Wherever a method is named below, the value is a machine-learned estimate of what it would give, not a calculation or measurement. Some random noise has been added.

Applied to sulfur on a host lattice site located at the Ge(001)/Ni$_{2}$Ge boundary (remark: an idealized interface), ML-r²SCAN gives the dopant segregation energy as -2.7 eV.
In ML-r²SCAN, the segregation energy associated with one gallium atom in place of a host Si atom in the interfacial region of Re/SiGe(001) (remark: an idealized interface) is -0.6 eV.
Applied to aluminum on a host lattice site located at the SiGe(001)/MoB boundary (remark: an idealized interface), ML-r²SCAN gives the segregation energy (energy change on moving the dopant from inside the semiconductor to its most stable interface site) as about -1.54 eV.
For one aluminum atom in place of a host Si atom at the boundary between Si(111) and a film of Ni$_{3}$Sb (remark: an idealized interface), the ML-r²SCAN interfacial dopant segregation energy is -0.8 eV.
Our ML-r²SCAN estimate of the segregation energy (minimum dopant energy over interface sites minus its energy within the semiconductor) for Cu on SiGe(110) with one zinc atom in place of a host Si atom at the interface (remark: an idealized interface) is -0.7 eV.
For a single ruthenium interstitial at the buried interface of C$_{49}$-TiSi$_{2}$-covered Ge(110) (remark: an idealized interface), the interfacial segregation energy (energy at the preferred interface site, taking the semiconductor interior as zero) at the ML-r²SCAN level of theory is -2.9 eV.
For the segregation energy per atom (most stable interface position minus a position inside the semiconductor) for interstitial sulfur at the interface that SiGe(001) forms with amorphous Ca$_{0.8}$Ge$_{0.2}$O$_{1.2}$ (remark: an idealized interface; a learned potential made the glass), the ML-r²SCAN value is -2.0 eV.
In the case of an extra silver atom between lattice sites at the ScCu/Si(001) interface (remark: an idealized interface), the bulk-to-interface transfer energy (dopant energy at the best interface site minus that in the semiconductor) from ML-r²SCAN is -2.20 eV.
